Estimates, from a fitted model

# ML-estimated minimum direct gap [eV]
GaP₀.₉₆Bi₀.₀₄ 2.13
Co₂O₇Os₂ 0.37
Ag₃NbS₄ 2.91
Pb0.89Sn0.11S 0.76
InGa2As3 1.15
Ca₂MgN₂ 2.94
BaCu₃IrSe₆Ti 1.06
Al₂S₃SeTl₂ 2.25
GaSiTe₃ 1.29
GeS₀.₄Se₀.₆ 1.33
S₆SiZn₄ 3.79
SrDy2Te4 1.38
Bi2Te2.03Se0.97 0.23
La₂N₄SZr₂ 2.00
GaP₀.₉₃Bi₀.₀₇ 1.93
BSe₃Tb (Pna2₁, No. 33) 2.24